These calculated values have been blurred a little, so none is exact

formula  system  theory  remark  distance of the 0/-1 level below the conduction band [eV]
alpha-GaN  complex of Mn in place of one Ga atom and an extra, interstitial F atom  approximate HSE06  Mn_Ga–F_i can rearrange into a lower defect  2.33